Compound  Symmetry  Method  Result
Na3Li3Zn13Hg6  P2/m  ML-DFT (r2SCAN)  cohesive energy 1.7 eV atom⁻¹
Sc2Pd4ZnAl  P4/mmm, no. 123  ML-DFT (r2SCAN)  cohesive energy 4.6 eV atom⁻¹
Pt2TeSn  R-3m, no. 166  ML-DFT (r2SCAN)  unscreened free-carrier plasma energy ħω_p 6.2 eV
Ba3CrN4  Pmn21, no. 31  ML-DFT (r2SCAN)  m_h* (∥ c) 2.5 m_e